Estimated by a model fitted to DFT

[ML-estimated r2SCAN+rVV10] P6/mmm LaCu₂(101̄0)/F4̄3m InP(110) junction (remark: this method failed a lab check: work of separation): work of separation = 2.09 J/m²
[ML-estimated r2SCAN+rVV10] R3̄m PtCoO₂(0001)/Pm3̄m TiRu(100) junction: work of separation = 6.93 J/m²
[ML-estimated r2SCAN+rVV10] Ibam SiS₂(110)/Fd3̄m Si(110) junction: work of separation = 0.28 J/m²
[ML-estimated r2SCAN+rVV10] R3̄m RbLaO₂(101̄4)/F4̄3m ZnS(100) junction: work of separation = 1.03 J/m²
[ML-estimated r2SCAN+rVV10] Pnma SrZnO2(001) on I41/amd ZrSiO4(100): work of separation = 2.31 J/m²
[ML-estimated r2SCAN+rVV10] P4₂/nmc Nb₄O₅(100)/R3̄m RbSmSe₂(101̄4) junction (remark: this method failed a lab check: work of separation): work of separation = 1.53 J/m²
[ML-estimated r2SCAN+rVV10] I4/mmm SrGa₄(103)/I4̄2d CuInSe₂(101) junction (remark: this method failed a lab check: work of separation): work of separation = 0.93 J/m²
[ML-estimated r2SCAN+rVV10] P6₃/mmc Ho(0001)/Fm3̄m AcH₂(111) junction: work of separation = 1.7 J/m²